Approximate values from a learned model:

Crystal & Symmetry & System & Theory & Result \\
\hline
H$_2$Si$_2$C$_2$O & P$\bar{3}$m1 & - & ML-r²SCAN & ΔH$_f$ -0.85 eV/atom \\
RuPtAl$_2$ & P4/mmm & (101) surface & ML-r²SCAN & electron work function 4.61 eV \\